Estimated by a model fitted to DFT

1. ScPt(111)/Zr<sub>5</sub>Ge<sub>3</sub>(0001) stack: ML-predicted r2SCAN+rVV10 work of separation W<sub>sep</sub> 3.74 J m-2
2. CuS(0001)/PrHg(111) stack: ML-predicted r2SCAN+rVV10 work of separation W<sub>sep</sub> 3.17 J m-2
3. ThTe(110)/CaS(100) stack: ML-predicted r2SCAN+rVV10 (remark: this method failed a lab check: work of separation) work of separation W<sub>sep</sub> 0.66 J m-2
4. Ni(001) deposited on Ti-ended Ti<sub>2</sub>SnC(0001): ML-predicted r2SCAN+rVV10 (remark: this method has passed no lab check, and failed one on pairs that react) work of separation W<sub>sep</sub> 5.25 J m-2
5. TaB(010)/Ag<sub>2</sub>BaGeS<sub>4</sub>(110) stack: ML-predicted r2SCAN+rVV10 (remark: this method failed a lab check: work of separation) work of separation W<sub>sep</sub> 2.36 J m-2
6. TmNiSb(100)/TiO<sub>2</sub>(100) [P4<sub>2</sub>/mnm] stack: ML-predicted r2SCAN+rVV10 work of separation W<sub>sep</sub> 1.48 J m-2
7. monoclinic MoO<sub>2</sub>(100)/TiAl<sub>3</sub>(101) stack: ML-predicted r2SCAN+rVV10 work of separation W<sub>sep</sub> 2.74 J m-2
8. ZnSb(010)/AuBr(001) stack: ML-predicted r2SCAN+rVV10 work of separation W<sub>sep</sub> 0.19 J m-2
9. Ce(111) deposited on TiN(001): ML-predicted r2SCAN+rVV10 (remark: this method has passed no lab check, and failed one on pairs that react) work of separation W<sub>sep</sub> 2.2 J m-2
10. Bi<sub>2</sub>Te<sub>2</sub>S(0001)/CsF(100) stack: ML-predicted r2SCAN+rVV10 work of separation W<sub>sep</sub> 0.19 J m-2
11. ThN(100)/PtGe(001) stack: ML-predicted r2SCAN+rVV10 work of separation W<sub>sep</sub> 2.27 J m-2
12. PbTe(110)/Mg<sub>2</sub>NF(101) stack: ML-predicted r2SCAN+rVV10 work of separation W<sub>sep</sub> 0.57 J m-2